ML-hybrid DFT (HSE06) predicts that PrSmS₃ in Pnma has a high-frequency relative permittivity of 6.84. ML-r2SCANh gives MgGe₂O₅ in Cmcm a high-frequency relative permittivity of 3.30. ML-r2SCANh predicts that Li₂CuMo₃C₅S₂₀O in I-4 has a high-frequency relative permittivity of 4.80. ML-hybrid DFT (HSE06) predicts that Al₁₂O₁₃ in P1 has a high-frequency relative permittivity of 3.96.